Estimates, from a fitted model

For each compound: ML-estimated thermal conductivity [W/(m K)]; ML-estimated melting point T_m [kelvins]; ML-estimated Debye temperature [K]; ML-estimated average atomic volume [Å³]; ML-estimated enthalpy of formation ΔH_f [eV/atom]
SnPS4 = 1.44 860 212 23.9 -0.39
MgCoSb = 14.7 1300 341 18.47 -0.27
BiOBr$_{0.92}$I$_{0.08}$ = 0.89 880 163 21.3 -1.16
Cd$_{2}$Ge = 12.1 710 231 22.7 0.01
Ca$_{4}$ErBi$_{3}$O$_{10}$ (Cm) = 1.27 1500 312 15.70 -2.51
RbMn$_{2}$Br$_{5}$ = 0.88 820 136 31.7 -1.42
SbAuSe$_{4}$ = 1.30 790 163 26.0 -0.13
SrZnCO$_{4}$ = 1.68 1400 376 13.14 -2.30
CuCr1.04Sn0.96S4 = 1.30 1200 308 18.74 -0.66
SiAg$_{2}$S$_{3}$ = 0.274 1000 221 21.0 -0.49
BaTiSb = 2.00 1600 194 31.1 -0.74
MgZnP$_{2}$ = 2.60 1300 399 18.41 -0.50
SbF$_{5}$ (antimony(V) fluoride) = 2.57 370 234 15.06 -2.26
W$_{2}$Ga = 19.0 2200 368 15.18 0.01
Sc$_{0.71}$Mo$_{0.29}$CoSb = 7.0 1600 376 17.74 -0.63
Ba$_{0.01}$Ca$_{0.99}$F$_{2}$ = 8.4 1700 505 13.70 -4.24
BeAl1.97Cr0.03O4 = 26.8 2200 1039 8.20 -3.41
NH$_{4}$H$_{2}$PS$_{4}$ = 1.19 480 253 14.24 -0.32
perovskite TbGaO$_{3}$ = 5.7 2100 521 11.17 -3.12
Fe2SiCO7 = 5.6 1200 540 10.93 -1.99
ZnSrSnS$_{4}$ = 1.19 1300 257 25.0 -1.21
AlBiH$_{6}$ = 2.78 400 222 13.44 0.20
Zn0.89Mg0.11Se = 5.1 1600 270 23.0 -0.93
CrGeS$_{3}$ (R-3) = 3.59 1200 297 19.49 -0.69